## VNi₃ on top of InAlP₂(001)
ML-r2SCAN results
interface energy: 0.39 J m-2

## V₉Ni₂Pt₉ (Pnnm, No. 58)
ML-r2SCAN results
bulk modulus K: 217 GPa

## HfO₂-ZrO₂-Ta₂O₅-La₂O₃ glass (26 mol% ZrO₂, 11.2 mol% Ta₂O₅ and 7.1 mol% La₂O₃, balance HfO₂)
ML-r2SCAN with HSE06's shift results
remark: a learned potential made the glass; this method failed a lab check
predicted optical band gap E_g from the Tauc plot: 5.05 eV

## Y3In3Hg2S13 (C2/c)
ML-r2SCAN results
effective hole mass: 2.44 mₑ

## PtGe₃Sb₂ (P1, No. 1)
ML-r2SCAN results
electronic dielectric permittivity ε_el (r2SCAN meta-GGA): 27.2

## Sc₃V₆Ga₂Si₉Mo₄ (Cm, No. 8)
ML-r2SCAN results
formation energy: -0.60 eV atom⁻¹

## La₂O₃/Ta₂O₅-doped SiO₂ glass (10.7 mol% La₂O₃ and 8.3 mol% Ta₂O₅)
ML-r2SCAN results
remark: a learned potential made the glass
formation energy: -3.06 eV atom⁻¹

## HfIrGe (Pnma, No. 62)
ML-r2SCAN+rVV10 results
bulk modulus K: 217 GPa

## P63/mmc Mo2GaC(0001) on Fm-3m NaBr(100)
ML-r2SCAN+rVV10 results
remark: this method failed a lab check
work of separation per unit area: 0.67 J m-2

## crystalline TiAlC2 on amorphous ZrO2
ML-r2SCAN results
remark: a learned potential made the glass; this method failed a lab check
effective gate work function φ_m,eff: 3.69 eV

## P63/mmc TaS2(0001) on C2/c Bi2Se3O10(110)
ML-r2SCAN+rVV10 results
remark: this method failed a lab check
work of separation per unit area: 0.19 J m-2

## C14H13Ag2NO5P2 (P-1)
ML-r2SCAN+rVV10 results
average electron effective mass: 4.8 mₑ

## Mg2Rh3P (R-3m)
ML-r2SCAN results
Drude plasma energy ħΩ_p: 4.05 eV

## Gd₅As₂O₁₀Cl (C2/m, No. 12)
ML-r2SCAN results
static dielectric constant: 20.4

## Ca₀.₅Ba₀.₅HfO₃/SrZrO₃ heterojunction, coherently strained to (001)-oriented LaInO₃
an ML model of a dielectric-dependent hybrid + spin-orbit coupling results
remark: this method failed a lab check
valence-band edge of Ba₀.₅Ca₀.₅HfO₃ above that of SrZrO₃: 0.01 eV

## Mg₄Zn₁₆Te₃Se₁₇ (F4̄3m, No. 216)
ML-HSEsol results
ε_∞: 5.89

## TiRh₃ on top of c-BN(001)
ML-r2SCAN with HSE06 band edges results
remark: this method failed a lab check
Schottky barrier Φ_n: 3.57 eV

## AlV2S4 (C2/m), (001) surface
ML-r2SCAN results
ΔE_S* (r2SCAN): -0.51 eV

## Sc₇VSi₂Ru₆Rh (Pmm2, No. 25), neutral vanadium vacancy, V-rich conditions
ML-r2SCAN results
energy of formation: 2.03 eV

## GeB₄O₇ (P1̄, No. 2), V_O migration, ion charge: -2, path: the easiest
ML-HSE06 on a learned potential's paths results
diffusion barrier: 0.97 eV

## DyPtSb (F4̄3m, No. 216), 300 K
ML-r2SCAN results
phonon thermal conductivity of the isotopically pure crystal: 5.4 W m⁻¹ K⁻¹

## BaCaGa (P4/nmm)
ML-r2SCAN results
Drude plasma energy ħΩ_p: 2.51 eV

## film of trigonal SrMg₂Sb₂(101̄1) on cubic Ge(110)
ML-r2SCAN+rVV10 with HSE06 band edges results
valence-band edge of SrMg₂Sb₂ above that of Ge: -0.42 eV

## ScAlGeO₅ (Pbam, No. 55)
ML-r2SCAN results
average electron effective mass: 0.81 mₑ

## Ru(0001) coating on MgWO₄(010)
ML-r2SCAN+rVV10 with HSE06 band edges results
Schottky barrier Φ_n: 0.70 eV

## Pb₀.₅Ba₀.₅ZrO₃/Pb₀.₅Ba₀.₅SnO₃ heterojunction, coherently strained to (001)-oriented BiAl₀.₇₅Lu₀.₂₅O₃
an ML model of a dielectric-dependent hybrid + spin-orbit coupling results
remark: this method failed a lab check
valence-band edge of Ba₀.₅Pb₀.₅ZrO₃ above that of Ba₀.₅Pb₀.₅SnO₃: 0.73 eV

## AgSbO₂ (I4̄2d, No. 122), interchange of one Ag atom and one Sb atom, charge: 0
ML-r2SCAN+rVV10 results
formation energy of a close antisite pair: 2.05 eV

## TbNiTl₂ (P3̄1m, No. 162)
ML-r2SCAN results
ρ(300 K): 33.0 micro-ohm cm

## Rh₂Si on top of AlGaAs₂(110)
ML-r2SCAN results
interface energy: 0.85 J m-2

## P63/m Nb3Se4(10-10) on Cmc21 WP2(111)
ML-r2SCAN+rVV10 results
remark: this method failed a lab check
work of separation per unit area: 1.58 J m-2

## AlSb₀.₉₃₇₅As₀.₀₆₂₅/InSb₀.₅P₀.₅ heterojunction, coherently strained to (001)-oriented GaSb
ML-HSE06 + spin-orbit coupling results
remark: this method failed a lab check
conduction-band edge of InP₀.₅Sb₀.₅ above that of AlAs₀.₀₆₂₅Sb₀.₉₃₇₅: -0.89 eV

## Ba₃AcRhO₆ (R3̄c, No. 167)
ML-r2SCAN results
static dielectric constant: 16.8